Output of a DFT surrogate for known or invented materials.

When AgBaBO$_3$ (P2$_1$/c, no. 14) is calculated with ML-hybrid DFT (HSE06), the estimated bandgap is 3.44 eV. We ran ML-hybrid DFT (HSE06) on Sr2GaTaO6 (R-3) and found that its estimated bandgap is 5.84 eV. We ran ML-hybrid DFT (HSE06) on C$_{26}$H$_{16}$N$_6$ (P-1, no. 2) and found that its estimated bandgap is 2.38 eV. We ran ML-hybrid DFT (HSE06) on Ba2Sr4PdTc5O18 (I4/mmm) and found that its estimated bandgap is 2.00 eV. We ran ML-hybrid DFT (HSE06) on Be$_3$AlV$_2$O$_8$ (P2$_1$/m, no. 11) and found that its estimated bandgap is 1.98 eV. We ran ML-evGW0 on Mn3MoS6 (P-1) and found that its estimated bandgap is 0.48 eV. We ran ML-hybrid DFT (HSE06) on Ca$_2$Al$_3$ZnGa$_7$Cu$_3$ (Pmmm, no. 47) and found that its estimated bandgap is 0.00 eV. We ran ML-PBE0 on NaHgGaF6 (I213) and found that its estimated bandgap is 5.77 eV. When Zr$_{12}$Sn$_3$TcTe$_{32}$ (Fmm2, no. 42) is calculated with ML-hybrid DFT (HSE06), the estimated bandgap is 0.06 eV. We ran ML-hybrid DFT (HSE06) on Ba$_3$Mn$_2$O$_7$ (I4/mmm, no. 139) and found that its estimated bandgap is 1.92 eV. When YBaTe4 (Pmma, no. 51) is calculated with ML-hybrid DFT (HSE06), the estimated bandgap is 0.00 eV. We ran ML-hybrid DFT (HSE06) on CuMg$_2$BS$_4$ (Pmn2$_1$, no. 31) and found that its estimated bandgap is 3.70 eV. We ran ML-hybrid DFT (HSE06) on Hf2CoSrN4 (Cmcm, no. 63) and found that its estimated bandgap is 0.70 eV. When PF$_3$ (R-3, no. 148) is calculated with ML-hybrid DFT (HSE06), the estimated bandgap is 7.11 eV. When Fe$_2$PtO$_5$ (C2/c, no. 15) is calculated with ML-hybrid DFT (HSE06), the estimated bandgap is 2.45 eV. We ran ML-hybrid DFT (HSE06) on NaAcOS (P-1, no. 2) and found that its estimated bandgap is 4.01 eV. We ran ML-hybrid DFT (HSE06) on Sr6Cd2Ge2Te3S (I-42d) and found that its estimated bandgap is 1.11 eV. We ran ML-GW (G0W0 from r2SCAN) on Mg8Hg3SbSe12 (P1) and found that its estimated bandgap is 1.19 eV. When HfMo$_2$O$_8$ (Cmcm, no. 63) is calculated with ML-hybrid DFT (HSE06), the estimated bandgap is 4.28 eV. We ran ML-HSEsol on RbBaYSe$_3$ (C2/m, no. 12) and found that its estimated bandgap is 2.71 eV. When C5H5AuINO (P-1) is calculated with ML-hybrid DFT (HSE06), the estimated bandgap is 2.86 eV. We ran ML-hybrid DFT (HSE06) on MgNi$_5$S$_6$ (Cmc2$_1$, no. 36) and found that its estimated bandgap is 1.47 eV. We ran ML-hybrid DFT (HSE06) on Ba$_2$ZnPtS$_3$ (R3, no. 146) and found that its estimated bandgap is 1.65 eV. When CuIn$_2$Se$_3$Cl (Cm, no. 8) is calculated with ML-HSE06+D3, the estimated bandgap is 1.26 eV.